Neural-network predictions for materials that may not exist.

[ML-r²SCAN+rVV10] Mg4Se3S in Pmn21, at 300 K: median velocity of the phonons responsible for heat conduction = 2.27 km/s
[ML-DFT (r2SCAN)] BiAl3O6 in C2, T/K = 300: κ_L = 5.0 W/m-K
[ML-DFT (r2SCAN)] Sm3Zr4Cr6Sb7C2 in I-4m2: λ_dip (reflectance) = 510 nm
[ML-DFT (r2SCAN)] Li8Zn2Si3 in R-3c: DOS at E_F = 0.103 per eV per atom
[ML-DFT (r2SCAN)] Ta6TiCo6 in R-3m: spin polarization P of the electric current = 3 %
[ML-r²SCAN+U] Sr2TiMoO6 in P4/mmm: elastic stiffness constant C44 = 88.2 GPa
[ML-DFT (r2SCAN)] YMg2Sn2 in Im-3m: imaginary permittivity ε″ at 633 nm = 20.9
[ML-r²SCAN+U] Ba2DyCo4P3Cl2O14 in P21/c: VB1–VB2 splitting in the spin channel of the VBM = 0.002 eV
[ML-DFT (r2SCAN)] NbCoCu in I4mm: E_coh per atom = 4.98 eV atom⁻¹
[ML-DFT (r2SCAN)] Mo2Pd5Mn5 in C2/m: ε″ (interband, 5 eV) = 7.54
[ML-DFT (r2SCAN)] CoCr2Si2 in C2/m: specific isochoric heat capacity c_v at T = 298 K = 0.493 J/(g K)
[ML-DFT (r2SCAN)] Ca2Ti3MnPdN2 in Pm: Young's modulus = 139 GPa